Estimates, from a fitted model

Columns: ML-estimated elastic constant C44 [GPa]; ML-estimated volume per atom [Å³ per atom]; ML-estimated melting point [K]; ML-estimated bulk modulus [GPa]
Cr0.84Mn0.16: 100 12.14 1868 153
W0.41Si0.59S2: 14 20.9 1292 33.1
Fe3.74Ni0.26: 110 11.85 1608 151
Fe0.15Co0.85F2: 38 11.67 1270 104
Er2Al4CoGe2: 50 18.21 1485 95
ScAgS2 (I-42d): 20 19.86 1465 70
NdCo2B2C: 57 11.29 1867 179
Mg3GeTe5: 19 30.4 1098 30.5
Cr0.21W0.79: 140 15.06 3002 292
Cu0.7Au0.3: 64 13.41 1226 154
Nb9Ge6C4: 120 14.56 2092 198
V3Sb7: 28 20.8 1229 80
ZrSn: 45 22.4 1942 105
Ag0.84Ge0.16: 29 16.94 920 96
rubidium silver bismuth chloride: 7.9 30.5 760 26.8
MnGaRu2: 150 13.45 1900 223
Fe54Ce23Al23: 47 16.53 1326 97
Ag0.99Au0.01: 47 17.05 1219 104
NbGa: 80 16.41 1862 166
Al1.8Ga0.2NiO4 (Fd-3m): 120 9.42 2107 218